Estimated by a model fitted to DFT

formula, theory, remark, result
I4/mmm Y₂BiO₂(101)/P3̄m1 TiSe₂(0001) stack, ML-r2SCAN+rVV10, -, work of separation per unit area 0.99 J/m²
Fm3̄m Rh(111)/Pna2₁ ZnCl₂(110) stack, ML-r2SCAN+rVV10, this method failed a lab check: work of separation, work of separation per unit area 0.86 J/m²
Pm3̄m TmIn₃(100)/Pm3̄m Sr₃BiN(100) stack, ML-r2SCAN+rVV10, this method failed a lab check: work of separation, work of separation per unit area 1.18 J/m²
Cmcm YGe(111)/P2₁3 RuSi(110) stack, ML-r2SCAN+rVV10, this method failed a lab check: work of separation, work of separation per unit area 2.67 J/m²
Pt(001) on LaGaO3(100) (orthorhombic perovskite structure), ML-r2SCAN+rVV10, this method failed a lab check: a work of adhesion's change between two substrates, interface separation energy 1.8 J/m²
P2₁/m Ir₄Si₅(100)/R3̄m BaTiF₆(112̄0) stack, ML-r2SCAN+rVV10, this method failed a lab check: work of separation, work of separation per unit area 0.46 J/m²
P6₃/mmc K₃Bi(0001)/R3̄ MnTiO₃(0001) stack, ML-r2SCAN+rVV10, -, work of separation per unit area 0.97 J/m²
Fm3̄m CoSi₂(110)/I4/mmm Sr₃Ti₂O₇(001) stack, ML-r2SCAN+rVV10, this method failed a lab check: work of separation, work of separation per unit area 0.84 J/m²
Im3̄m V(100)/Pnma MoO₃(100) stack, ML-r2SCAN+rVV10, this method failed a lab check: work of separation, work of separation per unit area 2.92 J/m²
Fm3̄m HfB₁₂(110)/P4/mbm Ta₃B₂(110) stack, ML-r2SCAN+rVV10, -, work of separation per unit area 5.62 J/m²
Fm-3m ScSb(100) on Fm-3m Al(111), ML-r2SCAN+rVV10, -, work of separation per unit area 1.08 J/m²
I4̄ Ni₃P(101)/R3̄m Bi₄Se₃(0001) stack, ML-r2SCAN+rVV10, -, work of separation per unit area 1.21 J/m²